Values estimated by a neural network for real and hypothetical materials

We ran ML-r2SCAN+rVV10 with HSE06 band edges on Pnma LaScO3(100) on I41/amd ZrSiO4(110) and found that its E$_{v}$(LaScO$_{3}$) - E$_{v}$(ZrSiO$_{4}$) is 0.76 eV.
We ran ML-r2SCAN+rVV10 with HSE06 band edges on the SrMg$_{2}$Bi$_{2}$ (0001)/Ba$_{2}$NF (01$\bar{1}$2) heterojunction, fit 2 and found that its E$_{v}$(SrMg$_{2}$Bi$_{2}$) - E$_{v}$(Ba$_{2}$NF) is 0.81 eV.
We ran ML-r2SCAN+rVV10 with HSE06 band edges on the cubic ZnS (110)/MnO$_{2}$ (110) heterojunction and found that its E$_{v}$(ZnS) - E$_{v}$(MnO$_{2}$) is 0.78 eV.
When I4/mmm Ba2ZnN2(110) on P4mm PbTiO3(100) is calculated with ML-r2SCAN+rVV10 with HSE06 band edges, the E$_{v}$(Ba$_{2}$ZnN$_{2}$) - E$_{v}$(PbTiO$_{3}$) is 0.99 eV.
When F-43m SiGe(110) on P42/mnm SnO2(110), fit 2 is calculated with ML-r2SCAN+rVV10 with HSE06 band edges, the E$_{v}$(SiGe) - E$_{v}$(SnO$_{2}$) is 3.11 eV.
We ran ML-r2SCAN+rVV10 with HSE06 band edges on R-3m YOF(0001) on Immm K2PtS2(001) and found that its E$_{v}$(YOF) - E$_{v}$(K$_{2}$PtS$_{2}$) is -4.55 eV.
We ran ML-r2SCAN+rVV10 with HSE06 band edges on the InGaP$_{2}$ (100) [zincblende (110)]/Sb$_{2}$TeSe$_{2}$ (0001) heterojunction and found that its E$_{v}$(InGaP$_{2}$) - E$_{v}$(Sb$_{2}$TeSe$_{2}$) is -0.02 eV.
When the InGaSb$_{2}$ (100) [zincblende (110)]/BaS (100) heterojunction is calculated with ML-r2SCAN+rVV10 with HSE06 band edges, the E$_{v}$(InGaSb$_{2}$) - E$_{v}$(BaS) is 1.90 eV.
When the MgSe$_{2}$ (100)/Ge (110) heterojunction, fit 3 is calculated with ML-r2SCAN+rVV10 with HSE06 band edges, the E$_{v}$(MgSe$_{2}$) - E$_{v}$(Ge) is -1.26 eV.
When the CsICl$_{2}$ (12$\bar{3}$2)/LaTaO$_{4}$ (100) heterojunction is calculated with ML-r2SCAN+rVV10 with HSE06 band edges, the E$_{v}$(CsICl$_{2}$) - E$_{v}$(LaTaO$_{4}$) is 0.29 eV.
We ran ML-r2SCAN+rVV10 with HSE06 band edges on Fm-3m CaS(100) on Fm-3m MgS(100) and found that its E$_{v}$(CaS) - E$_{v}$(MgS) is 0.10 eV.
We ran ML-r2SCAN+rVV10 with HSE06 band edges on the PbSe (100)/InP (110) heterojunction, fit 2 and found that its E$_{v}$(PbSe) - E$_{v}$(InP) is 0.53 eV.
When the MgMoN$_{2}$ (0001)/RbI (100) heterojunction is calculated with ML-r2SCAN+rVV10 with HSE06 band edges, the E$_{v}$(MgMoN$_{2}$) - E$_{v}$(RbI) is 4.08 eV.
We ran ML-r2SCAN+rVV10 with HSE06 band edges on the Pr$_{2}$O$_{2}$Se (01$\bar{1}$1)/AgInSe$_{2}$ (101) heterojunction (remark: 4f levels left out) and found that its E$_{v}$(Pr$_{2}$O$_{2}$Se) - E$_{v}$(AgInSe$_{2}$) is -0.13 eV.
We ran ML-r2SCAN+rVV10 with HSE06 band edges on the trigonal La$_{2}$O$_{3}$ (0001)/PdP$_{2}$O$_{6}$ (210) heterojunction and found that its E$_{v}$(La$_{2}$O$_{3}$) - E$_{v}$(PdP$_{2}$O$_{6}$) is 0.55 eV.
When the BeO (10$\bar{1}$0)/BaCS$_{3}$ (100) [Pnma] heterojunction, fit 2 is calculated with ML-r2SCAN+rVV10 with HSE06 band edges, the E$_{v}$(BeO) - E$_{v}$(BaCS$_{3}$) is -2.38 eV.
We ran ML-r2SCAN+rVV10 with HSE06 band edges on Fm-3m BaS(100) on P42/mnm TiO2(110), fit 2 and found that its E$_{v}$(BaS) - E$_{v}$(TiO$_{2}$) is 2.25 eV.
We ran ML-r2SCAN+rVV10 with HSE06 band edges on Pm-3m CsCl(110) on Cmcm Ca3VN3(100) and found that its E$_{v}$(CsCl) - E$_{v}$(Ca$_{3}$VN$_{3}$) is -4.40 eV.
When the Cu$_{2}$S (101)/InAs (110) heterojunction is calculated with ML-r2SCAN+rVV10 with HSE06 band edges, the E$_{v}$(Cu$_{2}$S) - E$_{v}$(InAs) is -0.27 eV.
We ran ML-r2SCAN+rVV10 with HSE06 band edges on the InGaN$_{2}$ (010) [wurtzite (10-10)]/Ca$_{2}$Sn (001) heterojunction and found that its E$_{v}$(InGaN$_{2}$) - E$_{v}$(Ca$_{2}$Sn) is -1.80 eV.
When P63/mmc BN(0001) on R-3c GaF3(10-14) is calculated with ML-r2SCAN+rVV10 with HSE06 band edges, the E$_{v}$(BN) - E$_{v}$(GaF$_{3}$) is 5.83 eV.
When F-43m GaN(110) on P31c Si3N4(10-10) is calculated with ML-r2SCAN+rVV10 with HSE06 band edges, the E$_{v}$(GaN) - E$_{v}$(Si$_{3}$N$_{4}$) is -0.30 eV.
We ran ML-r2SCAN+rVV10 with HSE06 band edges on the BaNb$_{2}$O$_{6}$ (001)/Se (10$\bar{1}$0) heterojunction and found that its E$_{v}$(BaNb$_{2}$O$_{6}$) - E$_{v}$(Se) is -2.12 eV.
When the MgCN$_{2}$ (11$\bar{2}$0)/zinc-blende BN (100) heterojunction, fit 2 is calculated with ML-r2SCAN+rVV10 with HSE06 band edges, the E$_{v}$(MgCN$_{2}$) - E$_{v}$(BN) is -1.06 eV.